Estimates for ideal, clean interfaces

Os(0001)/Mo-terminated Mo3Si(110) interface | surrogate r²SCAN+rVV10 (remark: this method has passed no lab check, and failed one on pairs that react) | ideal work of separation: 5.29 J m⁻²
Ca(111) on Ta2O5(100) (B-type pentoxide structure) | surrogate r²SCAN+rVV10 (remark: this method failed a lab check: a work of adhesion's change between two substrates) | ideal work of separation: 1.82 J m⁻²
Cu3TaTe4(110) (P-43m)/ZnGa2O4(110) (Fd-3m) junction | surrogate r²SCAN+rVV10 | ideal work of separation: 0.99 J m⁻²
Li(100) (Im-3m)/TiAl3(101) (I4/mmm) junction | surrogate r²SCAN+rVV10 | ideal work of separation: 2.06 J m⁻²
TmAu(110) (Pm-3m)/PtGe(001) (Pnma) junction | surrogate r²SCAN+rVV10 | ideal work of separation: 2.74 J m⁻²
LuRh2(111) (Fd-3m)/TiW(100) (Fd-3m) [bcc (100)] junction | surrogate r²SCAN+rVV10 | ideal work of separation: 5 J m⁻²
NbIr3(111) (Pm-3m)/ZrAl3(001) (I4/mmm) junction | surrogate r²SCAN+rVV10 | ideal work of separation: 4.77 J m⁻²
MnAl(201) (P4/mmm)/SrSn(111) (Cmcm) junction | surrogate r²SCAN+rVV10 | ideal work of separation: 1.51 J m⁻²